Output of a DFT surrogate for possibly hypothetical materials (not first-principles results)

compound & theory & remark & estimated bandgap without tail states [eV] \\
\hline
amorphous Se0.75As0.25 & ML-r2SCAN+D3 & a learned potential made the glass & 1.61 \\
amorphous Sb21Se24Si31Te24 & ML-HSE06 & a learned potential made the glass & 1.73 \\